Surrogate-model predictions

formula & space group & system & theory & binding energy of the complex for (Fe$_{\mathrm{Al}}$-N$_{\mathrm{i}}$) (q = -4) from Fe$_{\mathrm{Al}}$ (q = -1) + N$_{\mathrm{i}}$ (q = -3) (> 0 is attractive) [eV] \\
\hline
wurtzite AlN & P6$_3$mc & Fe$_{\mathrm{Al}}$-N$_{\mathrm{i}}$ associate & ML-HSE06 hybrid DFT & -0.54 \\